These calculated values have been blurred a little, so none is exact.

At the approximate DFT-HSE06 level, the band offset CBM(Si0.5Ge0.5) − CBM(Si) for the interface of Si0.5Ge0.5 on Si(110) (remark: the alloy is an ordered stand-in) is about -0.1 eV.
In approximate DFT-HSE06, the band offset CBM(In0.5Al0.5P) − CBM(In0.5Ga0.5P) associated with the In0.5Al0.5P-on-In0.5Ga0.5P(001) heterointerface is about 0.30 eV.
For the AlAs-on-GaAs(001) heterointerface, the band offset CBM(AlAs) − CBM(GaAs) expected from approximate DFT-HSE06 is 0.3 eV.
The band offset CBM(In0.25Ga0.75N) − CBM(GaN) that approximate DFT-HSE06 assigns to the interface of In0.25Ga0.75N on GaN(0001) is -0.6 eV.
Within the approximate DFT-r2SCAN approximation, the band offset CBM(Si0.5Ge0.5) − CBM(Si) for the Si0.5Ge0.5/Si(001) heterointerface (remark: the alloy is an ordered stand-in) takes the value 0.2 eV.
For a system consisting of the In0.5Al0.5As-on-In0.5Ga0.5As(001) heterointerface, the approximate DFT-HSE06 band offset CBM(In0.5Al0.5As) − CBM(In0.5Ga0.5As) is about 0.55 eV.
Modelling the In0.5Al0.5As-on-InP(001) heterointerface with approximate DFT-HSE06, one finds that the band offset CBM(In0.5Al0.5As) − CBM(InP) is about 0.12 eV.
Applied to the GaAs/Ge(001) heterointerface, approximate DFT-HSE06 gives the band offset CBM(GaAs) − CBM(Ge) as -0.28 eV.
For the Si0.5Ge0.5/Ge(001) heterointerface (remark: the alloy is an ordered stand-in), the band offset CBM(Si0.5Ge0.5) − CBM(Ge) at the approximate DFT-r2SCAN level of theory is about -0.16 eV.
Next is the In0.5Ga0.5As-on-InP(001) heterointerface, where approximate DFT-r2SCAN puts the band offset CBM(In0.5Ga0.5As) − CBM(InP) at -0.4 eV.
Evaluating the band offset CBM(Ge) − CBM(Si) for the interface between Ge and the Si(001) substrate with approximate DFT-r2SCAN gives about 0.34 eV.
The band offset CBM(Al0.25Ga0.75As) − CBM(GaAs) obtained with approximate DFT-HSE06 for the interface of Al0.25Ga0.75As on GaAs(001) is about 0.1 eV.
Note on the interface of Ge on Si(110): band offset CBM(Ge) − CBM(Si) with approximate DFT-r2SCAN is 0.0 eV.
We report the approximate DFT-r2SCAN band offset CBM(Si0.5Ge0.5) − CBM(Si) for the Si0.5Ge0.5/Si(001) heterointerface (remark: the alloy is an ordered stand-in) as 0.2 eV.
Note that the approximate DFT-HSE06 band offset CBM(Si0.5Ge0.5) − CBM(Si) for the Si0.5Ge0.5/Si(111) heterointerface (remark: the alloy is an ordered stand-in) is 0.07 eV.
